Surrogate-model predictions

Task: estimate the estimated HSE06 result for migration of interstitial Sn in SiC [P63mc] (4H, charge -2).
Answer: long-range migration barrier 2.07 eV

Q: What does ML-r2SCAN give for Ga atom at an interstitial site [-1] in silicon?
A: The migration barrier is 0.83 eV.

Q: What does ML-estimated HSE06 give for Re_Al with a neighbouring V_Al, q = -3 in θ-Al2O3?
A: The migration barrier is 3.07 eV.

Q: What does ML-r2SCAN give for Cr interstitial with charge 0 in cubic BN?
A: The migration enthalpy is 2.36 eV.

Task: estimate the ML-estimated r2SCAN result for W migration by the interstitial mechanism in Ga2O3 [C2/m] (β-phase, charge +4).
Answer: migration barrier 1.37 eV

Q: What does estimated HSE06 give for Cd in interstitial configuration [+2] in rhombohedral LiTaO3?
A: The migration enthalpy is 1.74 eV.

Task: estimate the ML-estimated r2SCAN result for Cr_int^+3 in CdTe [F-43m] (zinc-blende).
Answer: kinetic barrier to long-range diffusion 0.96 eV

Q: What does ML-r2SCAN give for Mo_Al bound to a nearest-neighbour Al vacancy in the 0 charge state in wurtzite AlN?
A: The migration barrier is 3.13 eV.

Q: What does ML-estimated HSE06 give for the -1 state of diffusing Bi interstitials in bixbyite Sc2O3?
A: The hopping barrier for long-range diffusion is 1.34 eV.

Q: What does ML-HSE06 give for diffusing Al interstitials carrying total charge +1 in zinc-blende ZnS?
A: The rate-limiting migration barrier is 1.04 eV.

Task: estimate the ML-predicted r2SCAN result for sulfur migration by the interstitial mechanism in ZrO2 [P21/c] (monoclinic, charge 0).
Answer: migration enthalpy 1.84 eV

Task: estimate the surrogate r2SCAN result for H on interstitial sites in charge state -1 in TiO2 [P42/mnm] (rutile).
Answer: migration barrier 0.7 eV

Q: What does surrogate r2SCAN give for the interstitial Sb atom with charge +5 in CaF2 (fluorite-type)?
A: The migration barrier is 3.02 eV.

Q: What does ML-estimated r2SCAN give for Zr on the Ga site paired with a Ga vacancy carrying total charge -2 in GaP [F-43m] (zinc-blende)?
A: The migration barrier is 2.17 eV.

Task: estimate the surrogate r2SCAN result for the Cr interstitial in charge state +2 in polar orthorhombic HfO2.
Answer: migration barrier 2.37 eV

Q: What does ML-estimated HSE06 give for Ag on the Ge site paired with a Ge vacancy, q = -6 in rutile GeO2?
A: The rate-limiting migration barrier is 2.48 eV.

Q: What does ML-estimated HSE06 give for the +2 state of diffusing Zr interstitials in SiGe, ordered as zinc blende (the real alloy is random)?
A: The energy barrier for diffusion (excluding formation) is 1.89 eV.